Neural-network predictions for real and hypothetical materials

Compound & Symmetry & System & Theory & Remark & Result \\
\hline
technetium dioxide (TcO$_{2}$) & No. 136 & (110) surface plane & ML-r2SCAN & - & vacuum work function 5.6 eV \\
Ca$_{4}$NiSn$_{2}$Pt$_{15}$ & No. 187 & - & ML-r2SCAN & - & rigidity modulus 56 GPa \\
non-crystalline Ga$_{19.7}$Si$_{8.6}$Zr$_{5.6}$Al$_{3.3}$O$_{62.8}$ & - & - & ML-r²SCAN+rVV10 & a learned potential made the glass & modulus of elasticity 101 GPa \\
GaAlF$_{6}$ & No. 148 & aluminum-site titanium & ML-HSE06 & further charges may be stable & trap level E$_{t}$ − E$_{v}$ (0/+) 5.4 eV \\
TaPt$_{2}$–diamond (100) interface & - & - & ML-r²SCAN with HSE06 band edges & this method failed a lab check & Φ$_{Bn}$ 4.2 eV \\
BaSnO$_{3}$ (110) [Pm$\bar{3}$m] contacted by TiAl (001) [P4/mmm], fit 4 & - & - & ML-r²SCAN+rVV10 with HSE06 band edges & this method failed a lab check & Φ$_{Bn}$ -0.8 eV \\
In(101) on SrMoO4(001) (scheelite structure) & - & - & ML-r²SCAN+rVV10 & this method failed a lab check & interface separation energy 0.4 J/m^2 \\
a-Si$_{0.52}$B$_{0.48}$O$_{0.46}$N$_{0.86}$ & - & - & ML-r²SCAN with HSE06's shift & a learned potential made the glass; this method failed a lab check & predicted Tauc optical gap 4.6 eV \\
ScPtSb & No. 216 & antimony-site selenium & ML-DD-RSH-CAM & further charges may be stable & trap level E$_{t}$ − E$_{v}$ (0/+) 0.8 eV \\
bilayer TaNi2Te3 & - & - & ML-r²SCAN+rVV10 & this method failed a lab check & separation energy per unit area 0.35 J/m^2 \\
amorphous Mg56Ag44 oxide & - & - & ML-r²SCAN+rVV10 & a learned potential made the glass & modulus of elasticity 91 GPa \\
MnSbO & No. 129 & (001) surface plane & ML-r2SCAN & - & γ$_{surf}$ 0.2 J/m^2 \\
Pb(001) on Si-ended La2SiO5(010) (X1 oxyorthosilicate structure) & - & - & ML-r²SCAN+rVV10 with HSE06 band edges & - & Φ$_{Bn}$ 2.3 eV \\
K$_{3}$Be$_{2}$F$_{7}$ & No. 81 & - & ML-r2SCAN & - & total (electronic + ionic) dielectric constant 5.9 \\
In$_{0.375}$Ga$_{0.625}$As/Hg$_{0.3125}$Zn$_{0.6875}$Se heterojunction on a (001) GaAs substrate & - & - & ML-HSE06+SOC & this method failed a lab check & valence band offset (first layer relative to the second layer) 0.6 eV \\
MgCl$_{2}$ (0001) [P$\bar{3}$m1] deposited on Ti$_{8}$C$_{5}$ (01$\bar{1}$2) [R$\bar{3}$m] & - & - & ML-r²SCAN+rVV10 & this method failed a lab check & work of separation per unit area 0.4 J/m^2 \\
Hg$_{0.0625}$Zn$_{0.9375}$Se/Ge heterojunction on a (110) GaAs substrate & - & - & ML-HSE06+SOC & this method failed a lab check & valence band offset (first layer relative to the second layer) -1.4 eV \\
a-Ga$_{86}$Si$_{5}$Se$_{9}$ (at.%) & - & - & ML-r²SCAN+rVV10 & a learned potential made the glass & modulus of elasticity 72 GPa \\
GaP/In$_{0.9375}$Ga$_{0.0625}$P heterojunction on a (001) AlAs$_{0.375}$P$_{0.625}$ substrate & - & - & ML-HSE06+SOC & this method failed a lab check & conduction band offset (second layer relative to the first layer) -0.3 eV \\
a-Si$_{0.64}$Al$_{0.36}$O$_{1.64}$N$_{0.12}$ & - & - & ML-r2SCAN & a learned potential made the glass & predicted bandgap with tail states 4.1 eV \\
ML PtSe$_{2}$ on an Al (110) electrode & - & - & ML-r²SCAN+rVV10 & - & work of separation without relaxation 0.8 J/m^2 \\
KTa0.5Sb0.5O3/SrSnO3 on SrTiO3(001) & - & - & an ML model of a dielectric-dependent hybrid+SOC & this method failed a lab check & conduction band offset (second layer relative to the first layer) -0.8 eV \\
SmAuBi2 & P4/nmm & (210) surface & ML-r2SCAN & - & γ$_{surf}$ 0.6 J/m^2 \\
Ba2AlTaO6 & R-3m & at 300 K & ML-r2SCAN & - & lattice thermal conductivity κ$_{pure}$ of isotopically pure material 5 W m-1 K-1 \\